Estimated by a model fitted to DFT

Within ML-HSE06, a nearest-neighbor pair of a zinc atom occupying a gallium site and cadmium at a gallium site in wurtzite GaN is found to have a binding energy, neutral complex from neutral partners of 0.36 eV.
Within ML-HSE06, a Re_Al substitution next to Sc substituting for Al in wurtzite AlN is found to have a reaction energy gain for Re_Al(+2) + Sc_Al(0) → Re_Al–Sc_Al(+2) of 0.06 eV.
Within ML-HSE06, Br on O's site next to interstitial H in polar orthorhombic HfO2 is found to have a neutral binding energy of 3.34 eV.
Within ML-HSE06, substitutional Te on the P site directly beside a single Sr atom replacing Ga in zinc-blende GaP is found to have a binding energy for all-neutral constituents of 2.45 eV.